Estimated by a model fitted to DFT

Compound  System  Method  Remark  -1/-2 level relative to the VBM [eV]
monoclinic HfO2  extra Be atom between lattice sites directly beside substitutional In on the Hf site  estimated HSE06  shallow levels aren't counted  5.6